Neural-network predictions for materials that may not exist (not first-principles results):

Calculations on neodymium(III) oxide in Ia-3, no. 206 with ML-DFT (r2SCAN) yield an average linear thermal expansion coefficient at 300 K of 7 ppm/K.

Calculations on Ni5Ga3 on Si(111) with ML-r²SCAN with HSE06 band edges (remark: this method failed a lab check) yield a Schottky barrier height for electrons of 0.5 eV.

Calculations on intermetallic Ca3Yb2Zn2Ag in P2/m, no. 10 with ML-DFT (r2SCAN) yield a formation enthalpy of -0.2 eV per atom.

Calculations on intermetallic SrLa2Ir in R3m, no. 160 with ML-r²SCAN, quasi-harmonic to first order yield an α_V/3 at 300 K (r2SCAN) of 12 ppm/K.

With ML-r²SCAN+U, we obtain for a neutral O monovacancy (VO) in HfBr2O7 in Pa-3, no. 205 (at the O-rich extreme) a formation energy of 1.4 eV.

With ML-DFT (r2SCAN), we obtain for a crystalline Ti3MoC4 gate on a-Al2O3 (remark: a learned potential made the glass; this method failed a lab check) an EWF of 4.2 eV.

With ML-r²SCAN+rVV10 with HSE06 band edges, we obtain for Al(110) (Fm-3m) deposited on BaGeO3(001) (P212121) (remark: this method failed a lab check) a Schottky barrier height for electrons of 0.3 eV.

Calculations on Ag3SnRh2S6 (silver tin rhodium sulfide) in R3, no. 146 with ML-DFT (r2SCAN) yield a K_0 of 90 GPa.

With ML-r²SCAN+rVV10, we obtain for amorphous Ge44Te36Sb20 (remark: a learned potential made the glass) a density ρ of 5.6 g/cm3.

Calculations on a Mg-for-Ga substitution (MgGa) in Ag2InGaS4 (silver indium gallium sulfide) in I-4, no. 82 with ML-DD-RSH-CAM (remark: further charges may be stable) yield a charge-state transition level (0/−) referenced to the VBM of 0.3 eV.

Calculations on Cd3Al in I4/mcm with ML-DFT (r2SCAN) yield a modulus of rigidity (G) of 15 GPa.

With ML-DFT (r2SCAN), we obtain for Hf8NbSi15O47N in P1 a formation enthalpy of -3.2 eV per atom.

Calculations on Pt3Sn(111)/wolframite-structured InTaO4(−111) with ML-r²SCAN+rVV10 with HSE06 band edges yield a Schottky barrier height for electrons of 2.5 eV.

Calculations on Li6BAs3 in R-3m (temperature: 300) with ML-DFT (r2SCAN) yield a directionally averaged lattice thermal conductivity κ_l at 300 K for a monoisotopic composition (Peierls–Boltzmann equation, r2SCAN) of 1.9 W m⁻¹ K⁻¹.

Calculations on Co7Bi15RhO31 in P21/c with ML-DFT (r2SCAN) yield a predicted electronic band gap of 0.6 eV.

With ML-r²SCAN+rVV10, we obtain for bilayer AlSe (remark: this method failed a lab check) an interfacial work of separation of 0.22 J/m^2.

With ML-r²SCAN and r²SCAN+rVV10, we obtain for KTbSe2 (potassium terbium selenide) in R-3m, no. 166 an ε_inf of 5.1.

Calculations on the ScTh2P2ON (02-21) surface in R3m, no. 160 (from the bulk band edges) with ML-DFT (r2SCAN) yield a valence band maximum below the vacuum level of 4.2 eV.

Calculations on a neutral Ge monovacancy (VGe) in orthorhombic antiperovskite Ba3GeO (at the Ge-rich extreme) with ML-r²SCAN+rVV10 yield a formation energy of 3.0 eV.

With ML-DFT (r2SCAN), we obtain for Hf5Ga3/GaN(10-10) an interface energy per unit area of 0.1 J/m^2.

Calculations on KTa3O12Se2 in P-3m1, no. 164 with ML-hybrid DFT (HSE06) yield a predicted electronic band gap of 4.2 eV.

Calculations on a ZnS(111)A (F-43m)/LiCoO2(0001) (R-3m) junction with ML-r²SCAN+rVV10 with HSE06 band edges yield an E_v(film) - E_v(substrate) of 0.6 eV.

Calculations on Ag2BaGeSe2S2 in C2, no. 5 with ML-r²SCAN+rVV10 yield a K_0 of 43 GPa.

Calculations on amorphous As56Te25Se19 with ML-r²SCAN with HSE06's shift (remark: a learned potential made the glass; this method failed a lab check) yield a predicted Tauc band gap of 0.9 eV.

Calculations on LaInSe2 (lanthanum indium selenide) in P4/mmm, no. 123 with ML-optB86b-vdW yield a formation enthalpy of -1.4 eV per atom.

Calculations on intermetallic Ni4Zn3Sn in C2/m, no. 12 with ML-DFT-PBEsol yield a resistivity ρ at 300 K of 9 uOhm cm.

Calculations on Zn4CuS4Br in P21, no. 4 with ML-DFT (r2SCAN) yield a K_0 of 68 GPa.

Calculations on a (10-14)-oriented surface of Li2GaAlO4 (lithium gallium aluminum oxide) in R-3m, no. 166 (from the bulk band edges) with ML-DFT (r2SCAN) yield a valence band maximum below the vacuum level of 6.2 eV.

Calculations on V3Co3Ni2P11Pt2 in C2/c, no. 15 with ML-DFT (r2SCAN) yield a predicted electronic band gap of 0.0 eV.

Calculations on an a-Al0.7Sc0.3O1.5/Ge stack with ML-r²SCAN with hybrid band edges (remark: a learned potential made the glass; this method failed a lab check) yield a conduction band discontinuity (barrier for electrons) of 2.9 eV.

Calculations on the At_Cu–Cu_At double antisite in SnCuAc2Li4At7 in R3m, no. 160 (charge: 0) with ML-r²SCAN+rVV10 yield an antisite pair formation energy (nearby sites) of 2.9 eV.

With ML-r²SCAN+rVV10, we obtain for a RbNdSe2(0001) (R-3m)/GeO2(110) (P42/mnm) junction (remark: this method failed a lab check) a separation work of 0.5 J/m^2.